Ge–As–Te glass (5 at.% Ge, 17 at.% As and 78 at.% Te) by ML-HSE06 hybrid DFT (remark: a learned potential made the glass) -> predicted electronic gap not counting tail states 1.22 eV